These calculated values have been blurred a little, so none is exact

monoclinic HfO2 (P21/c), Ca at a site normally held by Hf in the first coordination shell of one La atom in place of a host Hf atom | approximate HSE06 (remark: the host may rearrange around Ca_Hf–La_Hf(-1); the host may rearrange around Ca_Hf(0)) | fixed-charge binding energy (q = -1): 0.78 eV